Estimated by a model fitted to DFT

| formula | case | functional | binding energy (positive if they attract) (Sn_Si(0) + C_i(-1) → Sn_Si–C_i(-1)) [eV] |
|---|---|---|---|
| 4H-SiC | defect pair of a tin substitutional on silicon and the carbon self-interstitial ($\mathrm{Sn_{Si}}$–$\mathrm{C_{i}}$) | ML-HSE06 | 0.02 |